Calculated results with some random noise added

Within approximate HSE06, Hf on Al's site next to Mg on Al's site in α-Al2O3 is found to have a binding energy for E_F pinned at the valence band's top of 0.02 eV.
The Zn_Si substitutional defect paired with substitutional Ge on the Si site at nearest-neighbour distance in c-Si was studied in approximate HSE06, where its fixed-charge binding energy for Ge_Si(0) + Zn_Si(0) → Ge_Si–Zn_Si(0) equals 0.52 eV.
Within approximate HSE06, the 1NN complex of Mg on the In sublattice with the Cd_In substitutional defect in zinc-blende InP is found to have a reaction energy gain for Cd_In(-1) + Mg_In(-1) + h⁺ → Cd_In–Mg_In(-1) of 0.08 eV.
Within approximate HSE06, a complex of substitutional silicon on the gallium sublattice and interstitial oxygen in crystalline InGaZnO4, with Ga and Zn ordered in rows is found to have a binding energy for E_F pinned at mid-gap of 0.26 eV.
Se substituting for As beside an O_As substitution in zinc-blende GaAs was studied in approximate HSE06 (remark: the host may rearrange around O_As–Se_As(0); the host may rearrange around O_As(-1)), where its complex binding energy with E_F at the conduction band's bottom equals 0.94 eV.
F at an O site beside C on the O site in monoclinic HfO2 (P21/c) was studied in approximate HSE06 (remark: C_O–F_O(+7) has rearranged away from the named sites; C_O–F_O(+7) may not be converged; the host may rearrange around C_O(+6); C_O(+6) may not be converged), where its binding energy (positive if they attract) (C_O(+6) + F_O(+1) → C_O–F_O(+7)) equals -0.85 eV.
Within approximate HSE06, the F_O-N_O pair in bixbyite In2O3 is found to have a binding energy of the +4 complex of -1.06 eV.
Within approximate HSE06, a complex of nitrogen on the selenium site and substitutional nitrogen on the selenium sublattice in 2H-WSe2 is found to have a pair binding energy at total charge 0 of 0.13 eV.
Within approximate HSE06, As on Si's site next to P on Ge's site in SiGe, ordered as zinc blende (the real alloy is random) (remark: As_Si–P_Ge can rearrange into a lower defect) is found to have a binding energy (positive if they attract) (Fermi level at the conduction band's bottom) of 0.23 eV.
A nearest-neighbor pair of arsenic substituting for tellurium and substitutional silver on the cadmium sublattice in zinc-blende CdTe was studied in approximate HSE06 (remark: the host may rearrange around As_Te(+1)), where its Fermi-level-dependent binding energy at the valence band's top equals 0.52 eV.
A single Ti atom replacing Zr with a single O vacancy as its nearest neighbour in monoclinic ZrO2 was studied in approximate HSE06 (remark: the host may rearrange around Ti_Zr(+2)), where its pair binding energy for a Fermi level at the host's own trapped hole's level equals 0.17 eV.
A Ga atom occupying a Hf site paired with W in place of one Hf atom in Hf0.5Zr0.5O2 in hafnia's polar orthorhombic form, with Hf and Zr in alternate (001) planes was studied in approximate HSE06 (remark: a level of Ga_Hf–W_Hf may be missing), where its binding energy (positive if they attract) (Ga_Hf(-1) + W_Hf(0) → Ga_Hf–W_Hf(-1)) equals -0.28 eV.
Substitutional Si on the Ga sublattice paired with a H_i interstitial in wurtzite GaN was studied in approximate HSE06, where its E_B (neutral) equals 1.62 eV.
A nearest-neighbor pair of the O vacancy and P at a Si site in low quartz (SiO2) was studied in approximate HSE06 (remark: P_Si–v_O(+3) may not be converged), where its binding energy (positive if they attract) (P_Si(+1) + v_O(+2) → P_Si–v_O(+3)) equals -2.45 eV.
Within approximate HSE06, C on As's site next to Si on As's site in zinc-blende BAs is found to have a neutral-state association energy of -0.56 eV.
A vacant O site next to a V_O vacancy in wurtzite BeO (P63mc) was studied in approximate HSE06, where its fixed-charge binding energy for v_O(-2) + v_O(0) → v_O–v_O(-2) equals 1.34 eV.
Within approximate HSE06, O on N's site next to a vacancy of B in h-BN (remark: v_B can rearrange into a lower defect) is found to have a binding energy (positive if they attract) (between neutral defects) of 6.41 eV.